Estimates for ideal, clean interfaces

cubic MgPd(100) on top of titanium disilicide (021) [Cmcm] | ML-estimated r2SCAN+rVV10 | ideal work of separation (W_sep) 3.3 J/m²
hexagonal Ta2GaC(0001) on top of rhombohedral boron subarsenide (01-12) | ML-estimated r2SCAN+rVV10 (remark: this method failed a lab check: work of separation) | ideal work of separation (W_sep) 4.5 J/m²
I4/m Nb5Te4(110) on I41/amd Sn(100) | ML-estimated r2SCAN+rVV10 | ideal work of separation (W_sep) 0.7 J/m²
hexagonal Hf5Ge3(10-11) on top of cubic gallium arsenide (110) | ML-estimated r2SCAN+rVV10 (remark: this method failed a lab check: work of separation) | ideal work of separation (W_sep) 2 J/m²
P-4m2 InGaSb2(001) [zincblende (100)] on Pnnm In4Te3(010) | ML-estimated r2SCAN+rVV10 | ideal work of separation (W_sep) 0.5 J/m²
tetragonal hafnium dihydride (101) on top of cubic germanium(100) | ML-estimated r2SCAN+rVV10 (remark: this method failed a lab check: work of separation) | ideal work of separation (W_sep) 2 J/m²
tetragonal tungsten disilicide (001) on top of tetragonal tin(101) | ML-estimated r2SCAN+rVV10 | ideal work of separation (W_sep) 1.7 J/m²
I4/mcm Ni2B(101) on I-42d CuGaS2(101) | ML-estimated r2SCAN+rVV10 (remark: this method failed a lab check: work of separation) | ideal work of separation (W_sep) 1.7 J/m²
orthorhombic chromium monoboride (010) on top of hexagonal molybdenum diselenide (0001) | ML-estimated r2SCAN+rVV10 (remark: this method failed a lab check: work of separation) | ideal work of separation (W_sep) 1.9 J/m²
hexagonal ruthenium(0001) on top of tetragonal lanthanum oxytelluride (101) | ML-estimated r2SCAN+rVV10 (remark: this method failed a lab check: work of separation) | ideal work of separation (W_sep) 0.9 J/m²
Fd-3m TiW(110) [bcc (110)] on Im-3m Ta(110) | ML-estimated r2SCAN+rVV10 | ideal work of separation (W_sep) 5.8 J/m²
cubic titanium nitride (100) on top of cubic MgPd(100) | ML-estimated r2SCAN+rVV10 | ideal work of separation (W_sep) 1.9 J/m²